At the ML-HSE06 on a learned potential's paths level, V_Be migration in Ta2BeSb2O9 (C2/c) (ion charge: 1, path: the easiest) shows a migration barrier of 2.2 eV.